Compound & Method & Remark & Predicted optical band gap Eg from the Tauc plot [eV] \\
\hline
a-Si20.6Mg15.6B4.9O48.3N10.6 & ML-r2SCAN with HSE06's shift & a learned potential made the glass; this method failed a lab check & 5.6 \\